Estimates, from a fitted model

Columns: ML-estimated energy gap [electronvolts]; ML-estimated volume per atom V₀ [Å³]; ML-estimated formation enthalpy [eV/atom]; ML-estimated thermal conductivity λ [W m⁻¹ K⁻¹]; ML-estimated electronic permittivity
CuIn0.95Ga0.05Se2 (I-42d) = 1.0, 24, -0.52, 4.27, 8.0
CdSiP1.3As0.7 = 2.0, 22, -0.25, 6.9, 9.8
CsLi₂BS₂.₉₁Se₀.₀₉ = 3.8, 23, -1.2, 1.00, 3.46
Cs₂Sn₀.₉Ge₀.₁Au₂S₄ = 2.8, 30, -0.78, 0.60, 4.83
BiCsO₂ = 2.9, 24, -1.4, 1.10, 3.76
Te₁.₈₄Se₀.₁₆As = 0.62, 29, -0.03, 0.86, 32.1
K₂Na₀.₉₂Au₀.₀₈GaP₂ = 1.4, 26, -0.57, 1.26, 6.2
Na₂S₄Zn₃ = 3.6, 20, -1.1, 1.93, 4.48